These calculated values have been blurred a little, so none is exact

approximate HSE06 run on BN in P63/mmc, mobile interstitial Cu, q = +1, hexagonal (remark: The lowest form's or the saddle's largest moves, in the smaller cell and then in HSE06, add up to over 0.8 Å, so HSE06's value is less sure) finished: hopping barrier for long-range diffusion (within the (0 0 1) plane) = 0.32 eV